Crystal, Functional, Remark, Result
"interface of β-AlIn₀.₂₅Ga₀.₇₅O₃ with β-AlGaO₃, coherently strained to (001)-oriented β-Ga₂O₃", an ML model of a dielectric-dependent hybrid+SOC, this method failed a lab check, VBO (β-AlIn₀.₂₅Ga₀.₇₅O₃ − β-AlGaO₃) -0.03 eV
"interface of Sr₀.₅Pb₀.₅HfO₃ with CaSnO₃, coherently strained to (001)-oriented PbHf₀.₂₅Sn₀.₇₅O₃", an ML model of a dielectric-dependent hybrid+SOC, this method failed a lab check, VBO (Sr₀.₅Pb₀.₅HfO₃ − CaSnO₃) 1.44 eV
"interface of CaSnO₃ with SrSnO₃, coherently strained to (001)-oriented LaGaO₃", an ML model of a dielectric-dependent hybrid+SOC, this method failed a lab check, VBO (CaSnO₃ − SrSnO₃) -0.04 eV
"interface of SrHfO₃ with PbSn₀.₅Ti₀.₅O₃, coherently strained to (001)-oriented YInO₃", an ML model of a dielectric-dependent hybrid+SOC, this method failed a lab check, VBO (SrHfO₃ − PbSn₀.₅Ti₀.₅O₃) -1.25 eV
"interface of LaAl₀.₇₅Sc₀.₂₅O₃ with KTaO₃, coherently strained to (001)-oriented BaTiO₃", an ML model of a dielectric-dependent hybrid+SOC, this method failed a lab check, VBO (LaAl₀.₇₅Sc₀.₂₅O₃ − KTaO₃) 0.12 eV
"interface of LaSc₀.₅In₀.₅O₃ with PbHfO₃, coherently strained to (001)-oriented SrTiO₃", an ML model of a dielectric-dependent hybrid+SOC, this method failed a lab check, VBO (LaSc₀.₅In₀.₅O₃ − PbHfO₃) -0.78 eV
"interface of PbGeO₃ with Sr₀.₅Pb₀.₅Sn₀.₅Ge₀.₅O₃, coherently strained to (001)-oriented Sr₀.₅Pb₀.₅TiO₃", an ML model of a dielectric-dependent hybrid+SOC, this method failed a lab check, VBO (PbGeO₃ − Sr₀.₅Pb₀.₅Sn₀.₅Ge₀.₅O₃) 0.20 eV
Ba0.5Sr0.5HfO3/LaScO3 on BiScO3(001), an ML model of a dielectric-dependent hybrid+SOC, this method failed a lab check, VBO (Ba₀.₅Sr₀.₅HfO₃ − LaScO₃) -0.50 eV
"interface of LaScO₃ with BaSnO₃, coherently strained to (001)-oriented BiAlO₃", an ML model of a dielectric-dependent hybrid+SOC, this method failed a lab check, VBO (LaScO₃ − BaSnO₃) 0.84 eV
LaGaO3/Sr0.5Pb0.5Sn0.75Ge0.25O3 on Sr0.5Pb0.5Zr0.5Hf0.5O3(001), an ML model of a dielectric-dependent hybrid+SOC, this method failed a lab check, VBO (LaGaO₃ − Sr₀.₅Pb₀.₅Sn₀.₇₅Ge₀.₂₅O₃) -0.29 eV
"interface of β-AlIn₀.₅Ga₀.₅O₃ with β-Al₀.₅In₀.₂₅Ga₁.₂₅O₃, coherently strained to (001)-oriented β-Al₀.₂₅Ga₁.₇₅O₃", an ML model of a dielectric-dependent hybrid+SOC, this method failed a lab check, VBO (β-AlIn₀.₅Ga₀.₅O₃ − β-Al₀.₅In₀.₂₅Ga₁.₂₅O₃) -0.02 eV
YGa0.25Sc0.75O3/KTaO3 on GdScO3(001), an ML model of a dielectric-dependent hybrid+SOC, this method failed a lab check, VBO (YGa₀.₂₅Sc₀.₇₅O₃ − KTaO₃) 0.05 eV
"interface of β-Al₀.₇₅In₀.₂₅GaO₃ with β-Al₁.₂₅In₀.₅Ga₀.₂₅O₃, coherently strained to (010)-oriented β-Ga₂O₃", an ML model of a dielectric-dependent hybrid+SOC, this method failed a lab check, VBO (β-Al₀.₇₅In₀.₂₅GaO₃ − β-Al₁.₂₅In₀.₅Ga₀.₂₅O₃) 0.16 eV
NaTaO3/NaNbO3 on BiLuO3(001), an ML model of a dielectric-dependent hybrid+SOC, this method failed a lab check, VBO (NaTaO₃ − NaNbO₃) -0.14 eV
"interface of PbHf₀.₇₅Ti₀.₂₅O₃ with K₀.₅Na₀.₅NbO₃, coherently strained to (001)-oriented SrHfO₃", an ML model of a dielectric-dependent hybrid+SOC, this method failed a lab check, VBO (PbHf₀.₇₅Ti₀.₂₅O₃ − K₀.₅Na₀.₅NbO₃) 0.54 eV
LaAl0.25Lu0.75O3/LaGa0.5Sc0.5O3 on SrZr0.5Ti0.5O3(001), an ML model of a dielectric-dependent hybrid+SOC, this method failed a lab check, VBO (LaAl₀.₂₅Lu₀.₇₅O₃ − LaGa₀.₅Sc₀.₅O₃) 0.48 eV
"interface of β-Al₀.₂₅In₀.₅Ga₁.₂₅O₃ with β-AlIn₀.₅Ga₀.₅O₃, coherently strained to (010)-oriented β-Al₀.₇₅In₀.₅Ga₀.₇₅O₃", an ML model of a dielectric-dependent hybrid+SOC, this method failed a lab check, VBO (β-Al₀.₂₅In₀.₅Ga₁.₂₅O₃ − β-AlIn₀.₅Ga₀.₅O₃) 0.19 eV
"interface of β-(In₀.₁₂₅Ga₀.₈₇₅)₂O₃ with β-(Al₀.₃₇₅Ga₀.₆₂₅)₂O₃, coherently strained to (001)-oriented β-Al₀.₇₅Ga₁.₂₅O₃", an ML model of a dielectric-dependent hybrid+SOC, this method failed a lab check, VBO (β-In₀.₂₅Ga₁.₇₅O₃ − β-Al₀.₇₅Ga₁.₂₅O₃) 0.11 eV
"interface of β-(In₀.₂₅Ga₀.₇₅)₂O₃ with β-(Al₀.₆₂₅Ga₀.₃₇₅)₂O₃, coherently strained to (010)-oriented β-Ga₂O₃", an ML model of a dielectric-dependent hybrid+SOC, this method failed a lab check, VBO (β-In₀.₅Ga₁.₅O₃ − β-Al₁.₂₅Ga₀.₇₅O₃) 0.10 eV
"interface of β-AlIn₀.₂₅Ga₀.₇₅O₃ with β-(Al₀.₇₅In₀.₂₅)₂O₃, coherently strained to (010)-oriented β-Al₀.₇₅Ga₁.₂₅O₃", an ML model of a dielectric-dependent hybrid+SOC, this method failed a lab check, VBO (β-AlIn₀.₂₅Ga₀.₇₅O₃ − β-Al₁.₅In₀.₅O₃) 0.16 eV
"interface of BaTiO₃ with La₀.₅Bi₀.₅Sc₀.₅In₀.₅O₃, coherently strained to (001)-oriented YScO₃", an ML model of a dielectric-dependent hybrid+SOC, this method failed a lab check, VBO (BaTiO₃ − La₀.₅Bi₀.₅Sc₀.₅In₀.₅O₃) -0.63 eV
"interface of La₀.₅Bi₀.₅ScO₃ with PbTiO₃, coherently strained to (001)-oriented NdScO₃", an ML model of a dielectric-dependent hybrid+SOC, this method failed a lab check, VBO (La₀.₅Bi₀.₅ScO₃ − PbTiO₃) -0.29 eV
"interface of β-Ga₂O₃ with β-(Al₀.₇₅In₀.₂₅)₂O₃, coherently strained to (010)-oriented β-In₀.₂₅Ga₁.₇₅O₃", an ML model of a dielectric-dependent hybrid+SOC, this method failed a lab check, VBO (β-Ga₂O₃ − β-Al₁.₅In₀.₅O₃) 0.26 eV
"interface of Ba₀.₅Sr₀.₅HfO₃ with BiIn₀.₅Y₀.₅O₃, coherently strained to (001)-oriented LaYO₃", an ML model of a dielectric-dependent hybrid+SOC, this method failed a lab check, VBO (Ba₀.₅Sr₀.₅HfO₃ − BiIn₀.₅Y₀.₅O₃) -1.04 eV